compound, space group, system, functional, surface energy [J/m2]
germanium(II) sulfide, "R3m, no. 160", (022̄1) surface, ML-r2SCAN+rVV10, 0.40